For EuAsS4, the room-temperature ML-estimated highest phonon frequency is 440 cm⁻¹. For Mg2SiSe4, the room-temperature ML-estimated band gap E_g is 2.68 eV. For AgBi0.7Lu0.3Se2, the room-temperature ML-estimated band gap E_g is 0.34 eV. For SrCr2CaO5, the room-temperature ML-estimated bulk modulus is 121 GPa. For Zr0.9Sc0.1O1.9174, the room-temperature ML-estimated formation enthalpy is -3.8 eV/atom. For Li8GeS6, the room-temperature ML-estimated formation enthalpy is -1.4 eV/atom. For P63/mmc BaCuZn, the room-temperature ML-estimated c-axis lattice constant is 9.66 Å. For Yb2O2.25Se0.75, the room-temperature ML-estimated band gap E_g is 3.26 eV.